Estimates, from a fitted model

# ML-estimated room-temperature thermal conductivity [W/(m K)]; ML-estimated formation enthalpy [eV atom⁻¹]; ML-estimated bulk modulus [GPa]; ML-estimated atomic volume Ω [Å³ per atom]
HfSb$_{2}$Zn$_{2}$, 9, -0.34, 62, 23
CoZnP$_{4}$O$_{12}$, 2.9, -2.27, 66, 11.7
EuFe5H4O8 (space group P21/c), 3.2, -1.59, 101, 10.0
Y3ONSe2, 3.0, -2.58, 85, 20
MnZrSe$_{3}$, 1.6, -1.24, 44.0, 23
iridium tetrafluoride (IrF$_{4}$), 3.3, -1.48, 31.6, 13.0
orthorhombic Ru$_{3}$Ba$_{4}$Se$_{10}$ (space group Cmce), 0.73, -1.19, 49.4, 26
Cs$_{2}$SiSe$_{3}$, 0.64, -1.22, 14.0, 37
Cu0.75Ag0.18Li0.02InTe2, 1.8, -0.33, 40.5, 30
Mn4ErB3O10, 2.6, -2.60, 136, 10.8
CaAs$_{2}$O$_{4}$, 2.6, -2.03, 38.3, 15.6
monoclinic CaO$_{2}$B$_{6}$H$_{4}$ (space group P2$_{1}$/c), 3.6, -1.00, 37.0, 9.8
Ca$_{0.1}$O$_{3}$SnSr$_{0.9}$, 3.5, -2.61, 165, 13.0
TaSe$_{1.63}$S$_{0.37}$, 5.8, -0.96, 49.3, 21
GdMg4Fe3O10, 4.6, -2.59, 168, 10.7
Ga$_{2}$SrSiS$_{6}$, 1.0, -1.27, 45.9, 22